1. La2Cu2Se3S (R3m): ML-r2SCAN hole mass 1.0 m_e
2. CsNi3AlSi3O10(OH)2 (P1): ML-r2SCAN+U hole mass 10 m_e
3. NaUICl4 (C2/m): ML-r2SCAN+U hole mass 13 m_e
4. SrAgF4 (I4_1/a): ML-r2SCAN hole mass 25 m_e
5. C17H15BrO2 (P2_1): ML-r2SCAN+rVV10 hole mass 9 m_e
6. Sr2Mg(NO3)F5 (P2_1/c): ML-r2SCAN+U hole mass 16 m_e
7. Pb7Br2F12 (P-6): ML-r2SCAN hole mass 5 m_e
8. La9Y3Bi4S24 (P-3m1): ML-r2SCAN+rVV10 hole mass 1.1 m_e
9. Sr2BiNiO6 (I4/m): ML-r2SCAN+U hole mass 1.0 m_e
10. Rb2CuBr7 (I4/mmm): ML-r2SCAN+rVV10 hole mass 0.7 m_e
11. Ca3Fe2TeO9 (P-3c1): ML-r2SCAN+U hole mass 2.6 m_e
12. LiSr2SiCl (P6_3/mmc): ML-r2SCAN+rVV10 hole mass 0.7 m_e
13. HgMnGa4S8 (P-4): ML-r2SCAN hole mass 4 m_e
14. C14H18N4O12Zn (P-1): ML-r2SCAN+rVV10 hole mass 8 m_e
15. CsMn(SO4)2 (P21/m): ML-r2SCAN+U hole mass 8 m_e
16. Y3TiAl3Ge2O15 (P1): ML-r2SCAN+U hole mass 6 m_e
17. Rb2CuBr4 (P4/mmm): ML-r2SCAN+rVV10 hole mass 3.0 m_e
18. ordered Mg0.8Cd0.2Se (P3m1): ML-r2SCAN hole mass 1.4 m_e
19. Ca2Sn3O8 (C2/m): ML-r2SCAN, averaged at 300 K, over all directions mean hole mass 5 mₑ
20. Se19H10ClIrO4 (Cc): ML-r2SCAN+rVV10 hole mass 5 m_e
21. RbErS2 (R-3m): ML-r2SCAN hole mass 0.9 m_e
22. KLiPbSe2 (C2/m): ML-r2SCAN+rVV10 hole mass 2.0 m_e
23. Li2TeP2O7 (I4/mmm): ML-r2SCAN hole mass 2.4 m_e
24. CaRh2O2(OH)4 (C2/c): ML-r2SCAN hole mass 4 m_e
25. La12Ti3Zn9RuO35 (P-62c): ML-r2SCAN+U hole mass 13 m_e
26. Y6CoSn2Se14 (P2_1/m): ML-r2SCAN hole mass 2.4 m_e
27. HfVO3 (P3112): ML-r2SCAN+U hole mass 17 m_e
28. Hg11Fe4Bi4Cl16 (C2/m): ML-r2SCAN+rVV10 hole mass 2.1 m_e
29. Ba2NdSbO6 (Fm-3m): ML-r2SCAN, averaged at 300 K, over all directions mean hole mass 2.5 mₑ
30. NbHSe2 (R3m): ML-r2SCAN+rVV10 hole mass 0.9 m_e
31. C13H8AgF3N2O3Se2 (P-1): ML-r2SCAN+rVV10 hole mass 6 m_e
32. CsBeSO3·2H2O (Cm): ML-r2SCAN hole mass 6 m_e